Surrogate-model predictions

Task: estimate the ML-r2SCAN+rVV10 result for P-3m1 HfSe2(0001) on R-3m Ge4As2Te7(0001).
Answer: work of separation 0.3 J/m²